Machine-learning estimates, not calculations

1. Fm-3m Th(110) on Pm-3m TbMg(110): ML-predicted r²SCAN+rVV10 work of separation 1.64 J/m2
2. trigonal TiSe2(0001) deposited on orthorhombic Sr2Ge(010): ML-predicted r²SCAN+rVV10 (remark: this method failed a lab check: work of separation) work of separation 1.27 J/m2
3. Pcca BiGaO3(100) on Pbca HfO2(010): ML-predicted r²SCAN+rVV10 work of separation 2.15 J/m2
4. cubic MgCu2(100) deposited on tetragonal Mo2N(001): ML-predicted r²SCAN+rVV10 work of separation 2.76 J/m2
5. tetragonal Mn3Ga(001) deposited on cubic NdPt2(110): ML-predicted r²SCAN+rVV10 work of separation 3.4 J/m2
6. cubic Au(111) deposited on cubic CuI(110): ML-predicted r²SCAN+rVV10 (remark: this method failed a lab check: work of separation) work of separation 0.73 J/m2
7. P63/mmc Os(0001) on I4/mcm Hf2Si(101): ML-predicted r²SCAN+rVV10 work of separation 4.53 J/m2
8. hexagonal MoP(10-11) deposited on cubic ZrMo2(110): ML-predicted r²SCAN+rVV10 work of separation 4.47 J/m2
9. Fm-3m PbSe(111) on P63mc CdS(11-20): ML-predicted r²SCAN+rVV10 work of separation 0.42 J/m2
10. hexagonal YbSi2(10-11) deposited on orthorhombic TlF(100): ML-predicted r²SCAN+rVV10 (remark: this method failed a lab check: work of separation) work of separation 0.41 J/m2
11. cubic MgSe(100) deposited on cubic InSb(110): ML-predicted r²SCAN+rVV10 work of separation 0.25 J/m2
12. tetragonal Nb4N5(100) deposited on tetragonal Sn(101): ML-predicted r²SCAN+rVV10 work of separation 1.4 J/m2